Surrogate-model predictions

We ran ML-predicted r2SCAN+rVV10 on a V8N (100) [P42/mnm]/MoTe2 (0001) [P63/mmc] junction (remark: this method failed a lab check: work of separation) and found that its work of separation (WoS) is 1.9 J m⁻². When Pmmn TaNi3(010) on R-3m CsICl2(12-32) is calculated with ML-predicted r2SCAN+rVV10 (remark: this method failed a lab check: work of separation), the work of separation (WoS) is 2 J m⁻². When P63/mmc C(0001) on Cmcm ZrSi2(010) is calculated with ML-predicted r2SCAN+rVV10, the work of separation (WoS) is 1 J m⁻². When a Ni3Se2 (01-12) [R32]/HfO2 (100) [P42/nmc] junction is calculated with ML-predicted r2SCAN+rVV10 (remark: this method failed a lab check: work of separation), the work of separation (WoS) is 0.4 J m⁻².